Machine-learning estimates, not calculations

According to ML-predicted r2SCAN+rVV10, an Al(110) [Fm3̄m]/HfTe₃(001) [P2₁/m] junction has a work of separation (WoS) of 0.96 J/m^2.
According to ML-predicted r2SCAN+rVV10, a V₃Si(100) [Pm3̄n]/LaSb(100) [Fm3̄m] junction has a work of separation (WoS) of 2.55 J/m^2.
According to ML-predicted r2SCAN+rVV10, P21/m HfSe3(10-1) on Fm-3m Na2O(111) has a work of separation (WoS) of 0.52 J/m^2.
At the ML-predicted r2SCAN+rVV10 level, P63/mmc Ti2GaN(0001) on Imm2 Cu2GeTe3(010) shows a work of separation (WoS) of 2.71 J/m^2.
At the ML-predicted r2SCAN+rVV10 level, Rh(001) deposited on YTaO₄(010) (remark: this method failed a lab check: a work of adhesion's change between two substrates) shows an interfacial cleavage energy of 1.15 J/m^2.
At the ML-predicted r2SCAN+rVV10 level, Fm-3m Au(110) on Cmcm BaPd(010) shows a work of separation (WoS) of 1.91 J/m^2.
According to ML-predicted r2SCAN+rVV10, a Sr₃SiO(100) [Pnma]/Al₂TiO₅(010) [Cmcm] junction has a work of separation (WoS) of 1.15 J/m^2.
At the ML-predicted r2SCAN+rVV10 level, a Nb₅Te₄(110) [I4/m]/TiSe₂(0001) [P3̄m1] junction shows a work of separation (WoS) of 0.32 J/m^2.
According to ML-predicted r2SCAN+rVV10, a CdSnP₂(100) [I4̄2d]/OsSb₂(010) [Pnnm] junction has a work of separation (WoS) of 1.14 J/m^2.
According to ML-predicted r2SCAN+rVV10, an Ir₂Si(001) [Pnma]/NbSi₂(101̄1) [P6₂22] junction has a work of separation (WoS) of 4.02 J/m^2.
At the ML-predicted r2SCAN+rVV10 level, a TbHg(110) [Pm3̄m]/ScPtSb(110) [F4̄3m] junction (remark: this method failed a lab check: work of separation) shows a work of separation (WoS) of 2.07 J/m^2.
According to ML-predicted r2SCAN+rVV10, a FePt(001) [P4/mmm]/Zr₂Si(101) [I4/mcm] junction has a work of separation (WoS) of 4.27 J/m^2.
According to ML-predicted r2SCAN+rVV10, a Ti₄O₅(100) [I4/m]/TaB(010) [Cmcm] junction has a work of separation (WoS) of 3.62 J/m^2.
At the ML-predicted r2SCAN+rVV10 level, a Nb₃B₂(110) [P4/mbm]/Zr₃Al₃C₅(0001) [P6₃/mmc] junction shows a work of separation (WoS) of 3.69 J/m^2.
According to ML-predicted r2SCAN+rVV10, a ZrRh₃(111) [Pm3̄m]/Ba₃V₂O₈(0001) [R3̄m] junction (remark: this method failed a lab check: work of separation) has a work of separation (WoS) of 1.17 J/m^2.
According to ML-predicted r2SCAN+rVV10, Fm-3m Ir(100) on P63/mmc Pt2Si3(0001) has a work of separation (WoS) of 4.63 J/m^2.
According to ML-predicted r2SCAN+rVV10, a VB(010) [Cmcm]/ZrSi₂(021) [Cmcm] junction has a work of separation (WoS) of 4.24 J/m^2.
According to ML-predicted r2SCAN+rVV10, a PdTe(101̄1) [P6₃/mmc]/Ta(110) [Im3̄m] junction has a work of separation (WoS) of 3.05 J/m^2.
According to ML-predicted r2SCAN+rVV10, a Ho₂O₂Se(0001) [P3̄m1]/BaMg₂As₂(0001) [P3̄m1] junction has a work of separation (WoS) of 0.88 J/m^2.
According to ML-predicted r2SCAN+rVV10, La(111) on Sc-ended ScB2(0001) (aluminium diboride structure) (remark: this method has passed no lab check, and failed one on pairs that react) has an interfacial cleavage energy of 2.07 J/m^2.
At the ML-predicted r2SCAN+rVV10 level, a Pd₃Sn(100) [Pm3̄m]/ScNi₂(111) [Fd3̄m] junction shows a work of separation (WoS) of 3.98 J/m^2.
At the ML-predicted r2SCAN+rVV10 level, a LaZn(110) [Pm3̄m]/YAlO₃(100) [Pnma] junction (remark: this method failed a lab check: work of separation) shows a work of separation (WoS) of 1.89 J/m^2.
According to ML-predicted r2SCAN+rVV10, a Sm(0001) [P6₃/mmc]/CdCN₂(112̄0) [R3̄m] junction (remark: this method failed a lab check: work of separation) has a work of separation (WoS) of 2.16 J/m^2.
At the ML-predicted r2SCAN+rVV10 level, a WB₂(0001) [P6₃/mmc]/KPrTe₂(101̄4) [R3̄m] junction (remark: this method failed a lab check: work of separation) shows a work of separation (WoS) of 1.68 J/m^2.